Predictions of a model fitted to DFT for known or invented materials

crystal  symmetry  functional  total infrared intensity [km/mol]
CdHgSTe  P-1  ML-r2SCAN+rVV10 and r2SCAN  943
Ga₂MnMoO₈  Cmmm  ML-r2SCAN+U and HSE06  18365